Crystal & Space group & System & Theory & Remark & Result \\
\hline
monolayer α-In2Se3 (octahedral In down) on TaS2 & - & - & ML-r2SCAN+rVV10 with HSE06 band edges & this method failed a lab check & barrier height Φ$_{Bn}$ 0.65 eV \\
NaNbOBr$_{4}$ & C2, monoclinic & - & ML-r2SCAN & without LO-TO splitting & top zone-centre optical mode 697 cm⁻¹ \\
C$_{16}$H$_{17}$AlBrNO & P$\bar{1}$, triclinic & - & ML-r2SCAN+rVV10 & - & electron effective mass 7.0 m₀ \\
Ti5MnNi5Ir & C2/c & - & ML-PBEsol & - & room-temperature resistivity 85 uOhm cm \\
SnMn3 & Pmc21 & (001) surface & ML-r2SCAN & - & γ$_{surf}$ 1.01 J/m² \\
ordered Mg$_{0.5}$Zn$_{0.5}$Br$_{2}$ & I4$_{1}$cd, tetragonal & (100) surface & ML-r2SCAN & - & VBM depth below vacuum 7.13 eV \\
Na3AlSe3 & P21/c & - & ML-r2SCAN & - & modulus of rigidity 10.3 GPa \\
Al$_{2}$Hf$_{2}$O$_{7}$ in contact with gallium phosphide & - & - & ML-r2SCAN with hybrid band edges & a learned potential made the glass; this method failed a lab check & conduction-band offset ΔE$_{c}$ (Al$_{2}$Hf$_{2}$O$_{7}$ minus GaP) 1.77 eV \\
P-3m1 HfS2(0001) on P3121 Se(10-10) & - & - & ML-r2SCAN+rVV10 & this method failed a lab check & work of separation (WoS) 0.22 J/m² \\
K$_{6}$Fe$_{3}$Co$_{7}$Br$_{28}$ & P2$_{1}$2$_{1}$2, orthorhombic & (201) surface & ML-r2SCAN+rVV10 & - & γ$_{surf}$ 0.24 J/m² \\
Ca$_{2}$Pd$_{8}$Sb & Amm2, orthorhombic & - & ML-r2SCAN & - & modulus of rigidity 36.4 GPa \\
MgPd on InAlAs2(001) & - & - & ML-r2SCAN & - & interfacial energy 0.61 J/m² \\
face-centered cubic rhodium & - & isolated Ba solute atom & ML-r2SCAN & - & E$_{sol}$ relative to the pure solute element 4.06 eV \\
PtGe2 on Si(111), with segregated La & - & - & ML-r2SCAN & - & interfacial energy -0.03 J/m² \\
Ca3Ta2O8 & C2/c & - & ML-r2SCAN & - & isotope-pure κ$_{ph}$ at T = 300 K, averaged over directions (BTE, r2SCAN) 3.01 W/m-K \\
amorphous Mg63Ti20Si9Y8 oxide & - & - & ML-r2SCAN+rVV10 & a learned potential made the glass & Young's modulus 120 GPa \\